# Properties predicted by machine learning for possibly hypothetical materials (not calculations)

[ML-r²SCAN, quasi-harmonic to first order] YNaO2 (yttrium sodium oxide) (P21/c): r2SCAN-calculated average linear thermal expansivity at T = 300 K = 12.2 ppm/K
[ML-r²SCAN+rVV10] copper(I) iodide (11-20) (P63mc)/iron monosilicide (100) (P213) interface (remark: this method failed a lab check): work of separation (WoS) = 1.37 J/m²